Surrogate-model predictions

1. Cmcm titanium disilicide (010)/F-43m boron nitride (110): ML-predicted r2SCAN+rVV10 (remark: this method failed a lab check: work of separation) work of separation W_sep 2.2 J m⁻²
2. Pm-3n Nb3Au (100)/I4/mcm Ir3Si (001): ML-predicted r2SCAN+rVV10 work of separation W_sep 5.6 J m⁻²